1. ordered Hg0.5Zn0.5Te (P-4m2, tetragonal), neutral tellurium vacancy defect, Te-rich: ML-r²SCAN+rVV10 formation energy 1.7 eV